| Crystal | Symmetry | Case | Functional | Remark | Result |
|---|---|---|---|---|---|
| amorphous Zr–Hf–La–O (27.2 at.% Zr, 4.7 at.% Hf, 1.7 at.% La and 66.4 at.% O) | - | - | ML-r2SCAN+rVV10 | a learned potential made the glass | formation energy -3.69 eV per atom |
| monoclinic Y3BiO6 | C2/m | neutral oxygen vacancy defect (Vac(O)), O-rich | ML-DFT (r2SCAN) | - | formation energy 4.71 eV |
| Ba0.5Ca0.5Hf0.25Sn0.75O3–Sr0.5Pb0.5HfO3 heterointerface (substrate: Y0.5Bi0.5Sc0.75Lu0.25O3(001)) | - | - | an ML model of a dielectric-dependent hybrid with spin–orbit coupling | this method failed a lab check | valence band offset ΔEv (positive if lower in the second layer) -1.54 eV |
| triclinic silver indium telluride (AgInTe2) | P1 | (110) face | an ML model of the study of adsorption in HSE06 (starting from r2SCAN+rVV10's structures) | - | HSE06 adsorption energy of O 2.16 eV |